Properties predicted by machine learning for possibly hypothetical materials

Q: What does ML-r2SCAN+rVV10 give for Cs3 In4 K3 Te8 (P42/m)?
A: The estimated band-gap energy is 1.62 eV.

Task: estimate the ML-HSE06 result for Cl2 Ge1 Mn5 O17 Sr2 Te4 (C2/m).
Answer: estimated band-gap energy 3.52 eV

Task: estimate the ML-r2SCAN+rVV10 result for amorphous In16Sb69Se15 (remark: a learned potential made the glass).
Answer: per-atom formation energy -0.03 eV/atom

Q: What does ML-HSEsol give for Mg3CdSe8 (R-3) (remark: without LO-TO splitting)?
A: The highest Γ-point phonon frequency is 303 cm-1.

Q: What does ML-r²SCAN give for Ag3 Ca1 Li2 (10-14) (P63/mmc)?
A: The E_vac − EF is 3.11 eV.

Q: What does ML-r²SCAN give for Li3 Np1 Pu2 S6 (C2/m)?
A: The incompressibility is 50.0 GPa.

Q: What does ML-r²SCAN give for Au11 Ga1 La1 (C2/m)?
A: The G is 19.2 GPa.

Q: What does ML-r2SCAN with HSE06 band edges give for the ZrOs–diamond (111) interface (remark: this method failed a lab check)?
A: The Schottky barrier Φn is 4.17 eV.

Task: estimate the ML-HSE06 result for Dy3 O6 Sb1 (Cmc21).
Answer: ion-clamped dielectric constant 4.28

Q: What does ML-r²SCAN give for the (110) surface of Ba2TmNbO6 (Fm-3m)?
A: The E_surf is 1.36 J m⁻².

Task: estimate the ML-r²SCAN result for Y2Sb3Si (R-3m).
Answer: enthalpy of formation -0.72 eV/atom

Task: estimate the ML-r2SCAN+rVV10 result for Ir (001)/Ga2O3 (100) (β-gallia type) (remark: this method failed a lab check).
Answer: work of separation 1.15 J m⁻²